Provenance: each value below was estimated by a machine-learned model emulating the named method, and none was calculated or measured. Some random noise has been added.

For a system consisting of the interface between Ta(110) and rock salt-structured TiN(110) containing Cl at an areal density of 3.4 nm^-2 (remark: this method has passed no lab check, and failed one on pairs that react), the ML-estimated r2SCAN+rVV10 work of separation (relaxed, with the impurity staying on whichever surface gives the lower energy) is about 1.67 J/m2.
Q: What is the ML-estimated r2SCAN meta-GGA interfacial segregation energy (energy at the preferred interface site, taking the semiconductor interior as zero) for a substitutional Mg atom located at the Si(001)/PdAs2 boundary (remark: an idealized interface)? A: about -2.9 eV.
Based on ML-estimated HSE06 hybrid DFT, the pair binding energy for Si on the Se sublattice in the first coordination shell of a single Ru adatom in 1L WSe2 (remark: all defects neutral) is estimated at about 3.0 eV.
The E_bind (> 0 is attractive) for neutral pair from neutral constituents that ML-estimated HSE06 hybrid DFT assigns to C on Ge's site next to Se on Si's site in zinc-blende SiGe (F-43m, an ordered alloy) is 1.1 eV.
The ML-estimated HSE06 hybrid DFT number for the binding energy Eb (neutral pair from neutral constituents, positive = bound) of the Cl(O)-Zr(i) associate in Cu2O (cuprous oxide) (Pn-3m) is about 0.9 eV.
If you need the interfacial segregation energy (energy at the preferred interface site, taking the semiconductor interior as zero) for a single N interstitial at an interface site in the Fe/Ge(110) stack (remark: an idealized interface), ML-estimated r2SCAN meta-GGA gives -2.5 eV.
Next is interstitial Fe next to interstitial Sc in diamond cubic Si (Fd-3m), where ML-estimated HSE06 hybrid DFT puts the binding energy (positive if they attract) (between neutral defects) at 1.44 eV.
The binding energy for neutral pair from neutral constituents (positive = bound) obtained with ML-estimated HSE06 hybrid DFT for Ba on Si's site next to Mn on Si's site in diamond cubic Si (Fd-3m) is 2.1 eV.
